Estimates, from a fitted model

Each compound, then its ML-estimated highest optical phonon frequency [cm⁻¹]
Al$_{0.9}$In$_{0.1}$N: 795
Sr$_2$Mn$_2$MgWO$_{13}$: 935
NbZr$_3$Sn$_2$N$_2$: 523
Na$_7$Fe$_3$O$_{7.25}$S$_{0.75}$: 721
TiVH$_4$C$_3$O$_6$: 2809
Ca4MgSi2N6: 930
CeMg$_6$: 294
Ta$_4$SiS$_4$: 515